According to ML-r²SCAN with HSE06 band edges, Cl on O's site in BaGeO3 (P212121) (remark: further charges may be stable) has an ε(+/0) − Ev of 3.8 eV. At the ML-r²SCAN with HSE06 band edges level, La on Ag's site in BaAgP (P213) (remark: further charges may be stable) shows an ε(+/0) − Ev of 1.1 eV. At the ML-r²SCAN with HSE06 band edges level, S(Cd) in Mg₂CdS₃ (Cc) (remark: further charges may be stable) shows an ε(+/0) − Ev of 1.0 eV. At the ML-r²SCAN with HSE06 band edges level, Sr on Cu's site in Cu2S (P43212) (remark: further charges may be stable) shows an ε(+/0) − Ev of 1.8 eV. According to ML-r²SCAN with HSE06 band edges, S(N) in ZnBa₂N₂ (I4/mmm) (remark: further charges may be stable) has an ε(+/0) − Ev of 1.3 eV. According to ML-r²SCAN+rVV10 with HSE06 band edges, Te(As) in Ga₂CuAsTe₂ (I-4m2) (remark: further charges may be stable) has an ε(+/0) − Ev of 0.9 eV. At the ML-r²SCAN with HSE06 band edges level, F(O) in SrAl₂P₄O₁₄ (P-1) (remark: further charges may be stable) shows an ε(+/0) − Ev of 4.5 eV. According to ML-DD-RSH-CAM, P on S's site in Cs2S2 (P-62m) (remark: further charges may be stable) has an ε(+/0) − Ev of 1.3 eV.